Surrogate-model predictions for possibly hypothetical materials (not simulated directly).

[ML-r2SCAN+U] monoclinic bismuth chromium aluminum oxide (Bi2CrAlO6) (space group Pc): G-modulus = 84 GPa